Machine-learning estimates for materials that may not exist:

ML-r2SCAN run on RuSi6Zr2 (Pbam) finished: E_form = -0.58 eV/atom
ML-HSE06 run on Rb2Na6Pu8PaBi3S24 (C2/m), Pa vacancy (remark: further charges may be stable) finished: (0/-) CTL above the VBM = 0.64 eV
ML-r²SCAN+rVV10 run on a-In-Ge-Ca-O (cation ratio In:Ge:Ca = 76:16:8) (remark: a learned potential made the glass) finished: density ρ = 6.24 g/cm³
ML-r2SCAN run on Cl3NPr4Te3 (P-1) finished: optical dielectric constant = 6.67
ML-r²SCAN+U+rVV10 run on Al2F18MnTa2 (P-1) finished: shear modulus of elasticity = 26.1 GPa
ML-r²SCAN with HSE06 band edges run on BeP2Sn (Pna21), Sn_Be, growth conditions most conducive to defect formation (remark: further charges may be stable) finished: ΔHf (EF = E_VBM + Eg/2) = 1.22 eV
ML-r²SCAN, without spin-orbit coupling run on Al6Be8Mg3N16Si2 (P-3m1) finished: conduction-band effective mass = 0.52 m₀
ML-r²SCAN+rVV10 run on NdMo3Te3 (P63/m), (21-30) surface finished: specific surface energy = 0.56 J m-2